Properties predicted by machine learning:

Crystal & Symmetry & Case & Method & Remark & Result \\
\hline
In$_{0.375}$Al$_{0.375}$Ga$_{0.25}$As$_{0.8125}$P$_{0.1875}$/Ga$_{0.25}$Al$_{0.75}$As heterojunction, (001) orientation, at the in-plane lattice constant of InP & - & - & ML-HSE06 with spin–orbit coupling & this method failed a lab check & electron barrier from In$_{0.375}$Al$_{0.375}$Ga$_{0.25}$As$_{0.8125}$P$_{0.1875}$ into Al$_{0.75}$Ga$_{0.25}$As 0.23 eV \\
Mn & P63/mmc & dilute Mo solute & ML-r2SCAN & - & enthalpy of dissolution of the solute from its elemental form 0.16 eV \\
ε-In$_2$S$_3$ & - & interstitial indium diffusion, ion charge: 3, path: the easiest & ML-HSE06 on a learned potential's paths & - & migration barrier 1.23 eV \\
LuAcS$_3$ & No. 16 & - & ML-r2SCAN & - & bulk elastic modulus 73 GPa \\